Approximate values: calculated results with some random noise added.

Modelling a (100) twist grain boundary (Σ = 5) in copper with a monovacancy on the large-volume site with approximate r²SCAN, one finds that the ΔE_seg per defect is about -0.7 eV.
For the ΔE_seg per defect for a Σ3(112) copper grain boundary with sulfur segregated to interstitial site 1, the approximate r2SCAN (VASP, on a learned potential's structure, cutoff ev: 450, mesh ang: 32) value is -0.09 eV.
Here the ΔE_seg per defect for a Σ11(113) GB in Cu with two O interstitials (sites 1 and 2) in a 2× supercell is given by approximate r2SCAN (Ansatz, on a learned potential's structure, mesh ang: 32) as about -0.93 eV.
Approximate r²SCAN puts the ΔE_seg per defect for a (10-11) grain boundary in ruthenium with oxygen occupying interstice 2 and replacing the host atom at the compressed site at -1.80 eV.
The entry for a Σ3(112) grain boundary in W with H in hole 1 and H in hole 3 records the approximate r²SCAN ΔE_seg per defect as -0.7 eV.
In the approximate r2SCAN (Ansatz, on a learned potential's structure, coarse mesh) description of the Cu Σ5(310) grain boundary with S at interstitial site 1, the ΔE_seg per defect is about -0.7 eV.
Evaluating the ΔE_seg per defect for a (10-12) ruthenium grain boundary with oxygen atoms occupying interstices 1 and 2 with approximate r²SCAN gives -1.66 eV.
Using approximate LDA (VASP, on a learned potential's structure), we find that the ΔE_seg per defect for the second variant of the Σ13(320) molybdenum grain boundary with one carbon atom occupying interstitial position 1 and another occupying interstitial position 2 is about -2.4 eV.
Approximate r²SCAN ΔE_seg per defect for a Σ27(115) CSL boundary in rhodium with F substituted for both the loosely packed and the tightly packed Rh atom: about -1.4 eV.
Note on the Cu Σ11(332) GB with S substituted at its most open site: ΔE_seg per defect with approximate LDA (VASP, on a learned potential's structure, mesh ang: 32) is about -0.7 eV.
In this work, the ΔE_seg per defect for a Σ11(113) grain boundary in Co with S for its tight atom at the approximate r²SCAN level is -0.4 eV.
The approximate r²SCAN value of the ΔE_seg per defect for a Σ = 3 (111) boundary in molybdenum with S_Mo at the site of small free volume is about -2.4 eV.
